ML estimates for known or invented materials (not simulated directly).

Formula; Symmetry; Case; Functional; Remark; Result
Ti2N2BrF; P4/nmm; -; ML-r2SCAN+rVV10; -; bulk modulus 59 GPa
amorphous Al35Sr29P27Ni9 oxide; -; -; ML-DFT (r2SCAN); a learned potential made the glass; static dielectric constant 8
AgTiHf₄; Cmmm, no. 65; (131)-oriented surface; ML-DFT-PBEsol; -; work function 4.2 eV
Pnna GeAsSe(001) on Fd-3m Y2Ti2O7(100); -; -; ML-r2SCAN+rVV10 with HSE06 band edges; -; valence offset (film less substrate) 1.2 eV